These calculated values have been blurred a little, so none is exact

1. α-Al2O3, carbon in place of one oxygen atom next to fluorine replacing an oxygen atom: approximate HSE06 (remark: C_O–F_O(+7) has rearranged away from the named sites; C_O–F_O(+7) may not be converged; C_O(+6) may not be converged) charge-conserving binding energy for C_O(+6) + F_O(+1) → C_O–F_O(+7) -1.91 eV
2. monoclinic HfO2, extra, interstitial H atom beside C in place of one O atom: approximate HSE06 binding energy (positive if they attract) (between neutral defects) 3.85 eV